Rough figures, taken from calculations and perturbed at random

We ran approximate HSE06 on Si on Ga's site next to a vacancy of Ga in CuAu-I ordered InGaAs2 [P-4m2] (an ordered alloy) (remark: Si_Ga–v_Ga can rearrange into a lower defect; v_Ga can rearrange into a lower defect) and found that its binding energy (positive if they attract) (Si_Ga(+1) + v_Ga(-2) → Si_Ga–v_Ga(-1)) is 0.26 eV.
We ran approximate HSE06 on Hf-site Mg paired with Hf-site Ba in m-hafnium oxide (remark: the host may rearrange around Ba_Hf–Mg_Hf(0); the host may rearrange around Ba_Hf(0)) and found that its binding energy (positive if they attract) (Ba_Hf(0) + Mg_Hf(0) → Ba_Hf–Mg_Hf(0)) is 1.7 eV.
We ran approximate HSE06 on La-site Sr paired with La-site Sr in hexagonal lanthanum oxide (remark: the host may rearrange around Sr_La–Sr_La(+1); a lower state of Sr_La–Sr_La(+1) may be missing; the host may rearrange around Sr_La–Sr_La(0)) and found that its transition level above valence band (+1/0) is 0.45 eV.
When Al on Ge's site next to N on O's site in alpha-quartz GeO2 [P3121] is calculated with approximate HSE06, the binding energy (positive if they attract) (Al_Ge(0) + N_O(+1) → Al_Ge–N_O(+1)) is 1.87 eV.
When Mg-vacancy-assisted migration of Mg-site Cu in rock-salt magnesium oxide (q = -2, unpaired electrons: 1) is calculated with approximate r2SCAN (remark: The lowest form has the vacancy as far from the guest as the definition allows, so they may repel, and be kept together only by the definition), the migration barrier (in all three dimensions) is 2.07 eV.
When C in an interstitial position paired with a substitutional Ge atom in diamond cubic silicon [Fd3̄m, no. 227] is calculated with approximate HSE06, the binding energy (positive if they attract) (Fermi level at the conduction band's bottom) is -0.08 eV.
We ran approximate HSE06 on Zr-site La paired with Zr-site La in ordered Hf₀.₅Zr₀.₅O₂ [Pc, no. 7] (ordered alloy structure) (remark: La_Zr–La_Zr(0) has rearranged away from the named sites; the host may rearrange around La_Zr–La_Zr(0)) and found that its transition level above valence band (0/-2) is 1.38 eV.
We ran approximate HSE06 on a Si-site vacancy paired with Si-site As in 4H-silicon carbide [P6₃mc, no. 186] (remark: As_Si–v_Si(+1) can rearrange into a lower defect; As_Si–v_Si can rearrange into a lower defect; v_Si can rearrange into a lower defect) and found that its binding energy (positive if they attract) (Fermi level at the valence band's top) is 0.15 eV.